A fitted model's guesses for real and hypothetical materials.

## Ce3Sc2Al2SbPd in P-62m, #189
ML-r2SCAN meta-GGA results
plasma frequency: 1.66 eV

## InAlN (12.5% In)/In0.1875Al0.375Ga0.4375N heterostructure (substrate: GaN(10−10))
ML-HSE06 + SOC results
remark: this method failed a lab check
barrier height for holes going from In0.125Al0.875N to In0.1875Al0.375Ga0.4375N: -0.37 eV